Machine-learning estimates, not calculations

estimated r²SCAN+rVV10 predicts that a film of LaGa2(10-12) on RbN3(001) (remark: this method failed a lab check: work of separation) has an interfacial work of separation of 0.77 J/m2.
estimated r²SCAN+rVV10 gives a film of ErAs(100) on CaMgC2O6(10-14) (remark: this method failed a lab check: work of separation) an interfacial work of separation of 0.62 J/m2.
estimated r²SCAN+rVV10 predicts that a film of BaMoO3(111) on LaS(100) has an interfacial work of separation of 1.48 J/m2.
estimated r²SCAN+rVV10 predicts that Fm-3m Ba2MgWO6(110) on R-3m RbLuO2(0001) has an interfacial work of separation of 0.36 J/m2.
estimated r²SCAN+rVV10 gives a film of Tm(0001) on RbDyO2(0001) (remark: this method failed a lab check: work of separation) an interfacial work of separation of 0.37 J/m2.
estimated r²SCAN+rVV10 predicts that a film of BaAg5(0001) on NiTe2(0001) has an interfacial work of separation of 1.21 J/m2.
estimated r²SCAN+rVV10 gives a film of ZrRu(100) on GaSb(110) (remark: this method failed a lab check: work of separation) an interfacial work of separation of 2.9 J/m2.
estimated r²SCAN+rVV10 gives a film of Ni3C(10-14) on ZrMo2(110) an interfacial work of separation of 4.96 J/m2.
estimated r²SCAN+rVV10 predicts that a film of ThTe(100) on ScGe2(010) has an interfacial work of separation of 4.04 J/m2.
estimated r²SCAN+rVV10 predicts that a film of TiSb2(110) on Pd(111) has an interfacial work of separation of 3.41 J/m2.
estimated r²SCAN+rVV10 predicts that Pt(111) on fluorite-type ThO2(110) (remark: this method failed a lab check: a work of adhesion's change between two substrates) has an interfacial work of separation of 1.33 J/m2.
estimated r²SCAN+rVV10 gives a film of Nb2Se(100) on Hf2Ge(112) an interfacial work of separation of 2.45 J/m2.
estimated r²SCAN+rVV10 gives Pm-3m TbHg(111) on P63/mmc Ti2AlC(0001) an interfacial work of separation of 3.03 J/m2.
estimated r²SCAN+rVV10 predicts that a film of KDyS2(0001) on RbLuSe2(11-20) has an interfacial work of separation of 0.4 J/m2.
estimated r²SCAN+rVV10 predicts that a film of Sr(10-10) on HfC(100) has an interfacial work of separation of 1.35 J/m2.
estimated r²SCAN+rVV10 predicts that a film of FeAl3Si2(001) on BaAg2(011) has an interfacial work of separation of 1.84 J/m2.
estimated r²SCAN+rVV10 predicts that a film of MoSi2(101) on Pd7Se4(010) has an interfacial work of separation of 2.78 J/m2.
estimated r²SCAN+rVV10 gives a film of ThN(100) on HfN(100) an interfacial work of separation of 1.49 J/m2.
estimated r²SCAN+rVV10 gives P-3m1 Co2AlSi2(01-11) on R-3m HgIn(11-20) an interfacial work of separation of 1.69 J/m2.
estimated r²SCAN+rVV10 gives C2/m Sc2Si2O7(110) on P4/mbm RbAlF4(100) an interfacial work of separation of 0.84 J/m2.
estimated r²SCAN+rVV10 gives Pnnm Ti2Se(100) on Im-3m V(100) an interfacial work of separation of 3.57 J/m2.
estimated r²SCAN+rVV10 predicts that a film of LiTl(110) on Cr2O3(01-12) (remark: this method failed a lab check: work of separation) has an interfacial work of separation of 1.57 J/m2.
estimated r²SCAN+rVV10 predicts that a film of BaGeF6(01-12) on trigonal GeO2(01-11) has an interfacial work of separation of 1.34 J/m2.
estimated r²SCAN+rVV10 predicts that a film of LaPb3(100) on AlF3(01-12) (remark: this method failed a lab check: work of separation) has an interfacial work of separation of 0.75 J/m2.